# Properties predicted by machine learning for materials that may not exist

[ML-r2SCAN] lanthanum rhodium palladium silicide (La₂Rh₃PdSi₄) (space group P4̄m2): interband contribution to ε_2 at 1.25 eV = 25.0
[ML-r2SCAN] Zr4Ag5 (space group I4/mmm): interband contribution to ε_2 at 1.25 eV = 31.2
[ML-r2SCAN] Sc₂Ti₃In₂CuSb₂ (space group F4̄3m): interband contribution to ε_2 at 1.25 eV = 24.1
[ML-r2SCAN] Pd4Cu3 (space group C2/m): interband contribution to ε_2 at 1.25 eV = 34.7